Predictions of a model fitted to DFT for known or invented materials.

1. CdWO3F2 in #11: ML-r²SCAN electron effective mass 2.9 m_e